{"compound": "ZrS(001) [P4/nmm]/W2C(010) [Pbcn]", "method": "ML-r²SCAN+rVV10", "remark": "this method failed a lab check", "work of separation [J/m²]": 2.63}
{"compound": "As4 Au1 La2 Pt3", "space_group": "P-4m2", "method": "ML-r2SCAN meta-GGA", "formation energy [eV/atom]": -0.96}
{"compound": "RaSb2F12", "space_group": "C2", "method": "ML-r²SCAN+rVV10", "formation energy [eV/atom]": -2.92}
{"compound": "Au2 O7 Se2", "space_group": "Pba2", "system": "carbon substituting for oxygen", "method": "ML-DD-RSH-CAM", "remark": "further charges may be stable", "transition level above valence band (+1/0) [eV]": 1.66}